# Estimates from a network trained on simulations for real and hypothetical materials

Within ML-HSE, Zr₂FeNiSb₂ (zirconium iron nickel antimonide) in R3m, #160 is found to have a high-frequency dielectric constant ε∞ of 17.5.

the crystalline SbW–amorphous HfSiO₄ interface was studied in ML-r²SCAN (remark: a learned potential made the glass), where its unrelaxed work of separation equals 0.23 J m⁻².

YNi₂Si₂ (yttrium nickel silicide) in Pc, #7 was studied in ML-r²SCAN, where its plasma energy ħω_p (r2SCAN) equals 4.42 eV.

Within ML-r²SCAN+rVV10 with HSE06 band edges, ML PtS₂ in contact with Al(100) (remark: this method failed a lab check) is found to have an n-type Schottky barrier height of 1.09 eV.

The (111̄) face of La₂Ir₂Ga intermetallic in C2/c, #15 was studied in an ML model of the study of adsorption in HSE06+D4 (starting from r²SCAN's structures), where its H adsorption energy (HSE06+D4) equals -0.90 eV.

Within ML-r²SCAN+rVV10, yellow TlI(001) on a cubic GaP(110) substrate (remark: this method failed a lab check) is found to have an ideal work of separation of 0.47 J m⁻².

Within ML-r²SCAN, Hf₁₀Nb₆C₁₅ (hafnium niobium carbide) in Im3̄m, #229 is found to have an electrical resistivity at 300 K of 36.6 micro-ohm cm.

Within ML-r²SCAN, FeNi3 on BP(001) is found to have an interfacial energy of 1.70 J m⁻².

The (010) face of Zr₄NiRu₃ intermetallic in Pmmm, #47 was studied in ML-r²SCAN, where its E_vac − EF equals 4.11 eV.

body-centered cubic Mo(110) on a tetragonal MoSi₂(001) substrate was studied in ML-r²SCAN+rVV10 (remark: this method failed a lab check), where its ideal work of separation equals 4.82 J m⁻².

SrCaS₂ (strontium calcium sulfide) in P4/mmm, #123 was studied in ML-r²SCAN, where its electronic part of the relative permittivity at the r²SCAN level equals 4.45.

Ag₂Au₃Zn₈ intermetallic in Ia3̄d, #230 was studied in ML-r²SCAN, where its plasma frequency equals 6.00 eV.